A fitted model's guesses for materials that may not exist (not simulated directly):

According to ML-DFT-r2SCAN, Ag and Ta on each other's sites in AgTa3O8 (P21/c) (charge: 0) has a close anti-site pair energy of 2.9 eV.
At the ML-DFT-r2SCAN level, Bi and Sc on each other's sites in BiScSn<sub>2</sub>Te<sub>6</sub> (P2<sub>1</sub>/c) (charge: 0) shows a close anti-site pair energy of 0.0 eV.
At the ML-DFT-r2SCAN level, Ga and C on each other's sites in CGaRu<sub>2</sub>Sc (Cmcm) (charge: 0) shows a close anti-site pair energy of 2.1 eV.
At the ML-DFT-r2SCAN level, Gd and Te on each other's sites in GdInO<sub>6</sub>Te (P321) (charge: 0) shows a close anti-site pair energy of 4.4 eV.